ML-DFT (r2SCAN) gives Hf3Sr3Ag2Al (space group P-62m) an imaginary part of the interband dielectric function at 2 eV of 16.3.
ML-DFT (r2SCAN) gives Ru₇Au₄Si₆ (space group Im-3m) an imaginary part of the interband dielectric function at 2 eV of 18.1.
ML-DFT (r2SCAN) gives Ta₄Ba (space group I4/mmm) an imaginary part of the interband dielectric function at 2 eV of 14.8.
ML-DFT (r2SCAN) gives AuCuZn₈La₆ (space group C2/m) an imaginary part of the interband dielectric function at 2 eV of 17.8.